## Mg3B6C8 (P21/c), Ir on B's site
an ML model of the study of a defect (r2SCAN, against HSE06's band edges) results
remark: further charges may be stable
energy of formation of the defect with the Fermi energy at the gap centre, in the growth limit that favours it: 3.82 eV

## Ag$_{3}$CrAs$_{2}$O$_{8}$ (P1, #1)
ML-r2SCAN results
predicted band gap E$_{g}$: 1.17 eV

## Sn$_{2}$GeO$_{6}$ (Pnma, #62), (120) slab
ML-r2SCAN+rVV10 results
ionisation energy: 7.67 eV

## α-SrTa$_{2}$O$_{6}$(001)/kesterite Cu$_{2}$ZnGeTe$_{4}$(100) interface, lattice match 2
ML-r2SCAN+rVV10 with HSE06 band edges results
ΔE$_{v}$ (SrTa$_{2}$O$_{6}$ relative to Cu$_{2}$ZnGeTe$_{4}$): -3.31 eV

## Mo$_{6}$WTa (P4/mmm, #123)
ML-r2SCAN results
ΔH$_{f}$: -0.07 eV per atom

## Rb$_{5}$H$_{3}$IBr (Pcca, #54)
ML-r2SCAN+rVV10 results
predicted band gap E$_{g}$: 3.59 eV

## V$_{4}$CaNa$_{2}$O$_{12}$ (P4/nbm, #125), vanadium diffusion via vacancies, ion charge: 3, path: the easiest
ML-r2SCAN on a learned potential's paths results
migration energy: 1.79 eV

## B$_{3}$AlAs$_{4}$ (P$\bar{4}$3m, #215), interstitial arsenic
ML-r2SCAN with HSE06 band edges results
remark: further charges may be stable
E(+/0) - E$_{VBM}$: 0.59 eV